{"formula": "tetragonal Mn3Ni4Al", "sg": "I4/mmm", "xc": "ML-DFT-r2SCAN", "product of resistivity and electron mean free path along the least favourable axis [×10⁻¹⁶ Ω m²]": 12.3}
{"formula": "monoclinic BaSn2ScSe4", "sg": "P2/m", "xc": "ML-r2SCAN+rVV10", "product of resistivity and electron mean free path along the least favourable axis [×10⁻¹⁶ Ω m²]": 69}